Estimated by a model fitted to DFT

silicon, complex of an extra, interstitial chlorine atom and a hydrogen interstitial; ML-estimated HSE06; binding energy (positive if they attract) (between neutral defects): 2.15 eV
zinc-blende SiGe, nearest-neighbor pair of sulfur replacing a germanium atom and phosphorus substituting for silicon, an ordered alloy; estimated HSE06 (remark: shallow levels aren't counted); E(+1/0) − E_VBM: 0.99 eV
ferroelectric orthorhombic HfO2, W_Hf-Y_Hf pair; ML-predicted HSE06 (remark: shallow levels aren't counted); -2/-4 level, VBM-referenced: 5.27 eV
SiC (space group F-43m), W in interstitial configuration in the 0 charge state, 3C; estimated r2SCAN; kinetic barrier to long-range diffusion: 2.11 eV
alpha-quartz SiO2 (space group P3221), B-on-Si substitution and substitutional Y on the Si site on neighbouring sites; ML-predicted HSE06 (remark: shallow levels aren't counted); (+1/0) level measured from the valence band maximum: 1.06 eV
bulk 2H-WSe2, As on Se's site next to Cd on W's site; ML-HSE06; charge-conserving binding energy for As_Se(0) + Cd_W(0) + h⁺ → As_Se–Cd_W(+1): 0.53 eV
hexagonal La2O3, carbon in place of one lanthanum atom beside arsenic replacing an oxygen atom; surrogate HSE06; binding energy (positive if they attract) (As_O(-1) + C_La(+1) → As_O–C_La(0)): 2.37 eV
wurtzite GaN, Zr_Ga substitution beside a P atom occupying a Ga site; ML-HSE06; energy gain upon P_Ga(0) + Zr_Ga(+1) → P_Ga–Zr_Ga(+1): 0.64 eV
LaAlO3 (space group R-3c), H migration by the interstitial mechanism, rhombohedral, charge -1; ML-predicted r2SCAN; hopping barrier for long-range diffusion: 0.93 eV
β-Ga2O3 (space group C2/m), S on O's site next to interstitial Cu; surrogate HSE06 (remark: shallow levels aren't counted); (+1/-1) level measured from the valence band maximum: 4.13 eV
m-ZrO2, Ti on Zr's site next to interstitial Na; surrogate HSE06; pair binding energy (Ti_Zr(0) + Na_i(+1) → Ti_Zr–Na_i(+1)): 0.36 eV
bixbyite In2O3 (space group Ia-3), interstitial O adjacent to Ba at a site normally held by In; ML-HSE06; binding energy (positive if they attract) (between neutral defects): 1.29 eV
θ-Al2O3, Nb_Al-Zn_Al pair; estimated HSE06; association energy for Nb_Al(0) + Zn_Al(-1) → Nb_Al–Zn_Al(-1): 0.14 eV
Ge (space group Fd-3m), Hf hopping via vacancies, diamond-cubic, on Ge's site, paired with a vacancy of Ge, charge +1; ML-estimated r2SCAN; migration enthalpy: 1.73 eV
zinc-blende AlAs (space group F-43m), one Li atom in an interstitial position as a nearest neighbour of Li at a site normally held by Al; ML-HSE06; neutral-state association energy: 2.51 eV
wurtzite ZnO (space group P63mc), F_O-Cu_i complex; ML-estimated HSE06; binding energy (attraction positive) for F_O(+1) + Cu_i(+1) + 2 e⁻ → F_O–Cu_i(0): -0.36 eV
cubic BN, Ta at a site normally held by B adjacent to the Al_B substitutional defect; ML-estimated HSE06; neutral-state association energy: 0.39 eV
Hf0.5Zr0.5O2 in hafnia's polar orthorhombic form, with Hf and Zr in alternate (001) planes, substitutional Lu on the Zr sublattice next to Na substituting for Zr; ML-predicted HSE06 (remark: shallow levels aren't counted); ε(-1/-2) above the valence band maximum: 1.27 eV
hafnon, HfSiO4, C atom at an interstitial site beside Zr substituting for Si; ML-predicted HSE06 (remark: shallow levels aren't counted); thermodynamic charge transition level (+2/+1) from the valence band: 2.86 eV
MoS2, interstitial Ru atoms [+2], bulk 2H; estimated r2SCAN; energy barrier for diffusion (excluding formation): 1.44 eV
2H-WS2 (space group P63/mmc), Be_W-F_i complex; ML-estimated HSE06 (remark: shallow levels aren't counted); location of ε(-1/-2) above the valence band edge: 0.91 eV
wurtzite BeO, +2 state of Fe_int; ML-r2SCAN; energy barrier for diffusion (excluding formation): 1.43 eV
rhombohedral YOF, interstitial Ru in the +2 charge state; ML-predicted r2SCAN; migration barrier: 2.67 eV
CdTe, Ti_Cd-V_Cd pair, q = -2, zinc-blende; surrogate r2SCAN; hopping barrier for long-range diffusion: 1.38 eV
InGaZnO4 (space group P2/m), As on Zn's site next to interstitial vanadium (V, which isn't a vacancy), an ordered alloy; ML-estimated HSE06 (remark: shallow levels aren't counted); ε(+/0) − E_v: 2.81 eV
w-AlN, nearest-neighbor pair of interstitial oxygen and an Y_Al substitution; ML-HSE06 (remark: shallow levels aren't counted); transition level above valence band (0/-2): 3.01 eV
zinc-blende GaP, C_P substitutional defect as a nearest neighbour of a single Se atom replacing P; ML-predicted HSE06; charge-neutral pair binding energy: 2.63 eV
GaAs (space group F-43m), mobile interstitial Zr in charge state 0, zinc-blende; ML-predicted r2SCAN; energy barrier for diffusion (excluding formation): 1.72 eV
sinoite (Si2N2O), nearest-neighbour configuration of Hf at a site normally held by Si and the Ti-on-Si substitution; ML-HSE06 (remark: shallow levels aren't counted); thermodynamic 0/-1 level above the valence band: 4.31 eV
orthorhombic NiSi, P substituting Ni and migrating via a Ni vacancy; ML-estimated r2SCAN; migration energy: 2.2 eV
CoSi2 (space group Fm-3m), vacancy-mediated Ru diffusion, fluorite-type, on Si's site, paired with a vacancy of Si; ML-r2SCAN; migration enthalpy: 2.06 eV
β-Si3N4 (space group P63/m), Na atom at an interstitial site beside Ge on the Si site; surrogate HSE06 (remark: shallow levels aren't counted); -1/-3 ionization level above the VBM: 5.74 eV